Machine-learning estimates, not calculations

At the surrogate r2SCAN+rVV10 level, Pm-3m YPt3(110) on top of P-4m2 InGaP2(112) [zincblende (110)] (remark: this method failed a lab check: work of separation) shows a work of separation per unit area of 3.44 J m-2.

At the surrogate r2SCAN+rVV10 level, Fm-3m Pd(111) on top of P2_13 OsSi(110) (remark: this method failed a lab check: work of separation) shows a work of separation per unit area of 4.23 J m-2.

At the surrogate r2SCAN+rVV10 level, P4/nmm LaOF(100) on top of P4_2/mnm MgH2(110) shows a work of separation per unit area of 0.69 J m-2.

At the surrogate r2SCAN+rVV10 level, Fm-3m Au(110) on I4/mcm W2B(211) shows a work of separation per unit area of 3.27 J m-2.

According to surrogate r2SCAN+rVV10, Sr(111) bonded to Ti2N(110) (remark: this method has passed no lab check, and failed one on pairs that react) has an interface separation energy of 1.62 J m-2.

At the surrogate r2SCAN+rVV10 level, P6222 NbSi2(10-10) on Cmcm Sr2Ta2O7(010) (remark: this method failed a lab check: work of separation) shows a work of separation per unit area of 1.08 J m-2.

At the surrogate r2SCAN+rVV10 level, I4/mmm Mn2Au(001) on top of Fm-3m CdO(100) (remark: this method failed a lab check: work of separation) shows a work of separation per unit area of 2.7 J m-2.

According to surrogate r2SCAN+rVV10, Fm-3m NaI(100) on top of P-42_1m BaSe3(001) has a work of separation per unit area of 0.2 J m-2.

According to surrogate r2SCAN+rVV10, Fm-3m HoS(100) on Cmcm YGe3(010) has a work of separation per unit area of 2.3 J m-2.

According to surrogate r2SCAN+rVV10, P6_3/mmc Na3P(0001) on top of R-3m Ge4As2Te7(0001) has a work of separation per unit area of 0.48 J m-2.

At the surrogate r2SCAN+rVV10 level, C2/m Ta2Te3(20-1) on top of I222 Ag2BaSnS4(010) (remark: this method failed a lab check: work of separation) shows a work of separation per unit area of 0.29 J m-2.

According to surrogate r2SCAN+rVV10, Pd(001) on Sb2O3(100) (valentinite structure) (remark: this method failed a lab check: a work of adhesion's change between two substrates) has an interface separation energy of 0.93 J m-2.

According to surrogate r2SCAN+rVV10, P6_3/mmc Ti2AlN(0001) on top of F-43m GaSb(111)A (remark: this method failed a lab check: work of separation) has a work of separation per unit area of 3.07 J m-2.

According to surrogate r2SCAN+rVV10, Rh(111) bonded to Pd-terminated PdCoO2(0001) (remark: this method has passed no lab check, and failed one on pairs that react) has an interface separation energy of 4.67 J m-2.

According to surrogate r2SCAN+rVV10, Fm-3m TiN(100) on top of Pm-3m ZrRh3(110) has a work of separation per unit area of 2.82 J m-2.

At the surrogate r2SCAN+rVV10 level, Pm-3m MgAu(100) on top of Fm-3m Pt(100) shows a work of separation per unit area of 4.45 J m-2.

At the surrogate r2SCAN+rVV10 level, P4/mmm CuAu(001) on P63/mmc Ti(0001) shows a work of separation per unit area of 4.03 J m-2.

According to surrogate r2SCAN+rVV10, I-42d MgSiAs2(110) on top of P-3m1 MgBr2(0001) has a work of separation per unit area of 0.16 J m-2.

At the surrogate r2SCAN+rVV10 level, I4/mcm Mo5Si3(100) on top of Cmcm TiSi2(010) shows a work of separation per unit area of 4.91 J m-2.

At the surrogate r2SCAN+rVV10 level, P4_2/mnm SnO2(100) on top of Pm-3m BaZrO3(100) shows a work of separation per unit area of 0.82 J m-2.

According to surrogate r2SCAN+rVV10, I4/m Zr5Te4(110) on top of C2/c Nb2O5(001) (remark: this method failed a lab check: work of separation) has a work of separation per unit area of 0.88 J m-2.

At the surrogate r2SCAN+rVV10 level, Os(0001) on SnO2(100) (rutile structure) (remark: this method failed a lab check: a work of adhesion's change between two substrates) shows an interface separation energy of 1.87 J m-2.

At the surrogate r2SCAN+rVV10 level, P-42_1c Pd4S(100) on top of Fm-3m LuS(100) shows a work of separation per unit area of 3.14 J m-2.

At the surrogate r2SCAN+rVV10 level, Fm-3m Yb(111) on P-3m1 MgBr2(0001) (remark: this method failed a lab check: work of separation) shows a work of separation per unit area of 0.36 J m-2.

At the surrogate r2SCAN+rVV10 level, V(110) bonded to AlN(11−20) (remark: this method failed its lab check) shows an interface separation energy of 2.96 J m-2.

At the surrogate r2SCAN+rVV10 level, Zr(0001) on TiN(001) (rock salt structure) (remark: this method has passed no lab check, and failed one on pairs that react) shows an interface separation energy of 3.25 J m-2.

According to surrogate r2SCAN+rVV10, P-421c Pd4S(110) on Pbca ZnAs(010) (remark: this method failed a lab check: work of separation) has a work of separation per unit area of 2.61 J m-2.

At the surrogate r2SCAN+rVV10 level, I4/mcm Ni2B(110) on top of Pnma TiSi(001) shows a work of separation per unit area of 3.76 J m-2.

At the surrogate r2SCAN+rVV10 level, P6/mmm CoSn(0001) on top of P6_3/mmc Na3Sb(0001) (remark: this method failed a lab check: work of separation) shows a work of separation per unit area of 1.12 J m-2.

At the surrogate r2SCAN+rVV10 level, P3121 GeO2(10-11) on R-3c AlF3(10-14) shows a work of separation per unit area of 1.12 J m-2.

At the surrogate r2SCAN+rVV10 level, I41/amd HfSiO4(100) on I4/mcm RbN3(001) shows a work of separation per unit area of 1.1 J m-2.

At the surrogate r2SCAN+rVV10 level, Fm-3m Cu(100) on top of F-43m TaRuSb(110) (remark: this method failed a lab check: work of separation) shows a work of separation per unit area of 3.18 J m-2.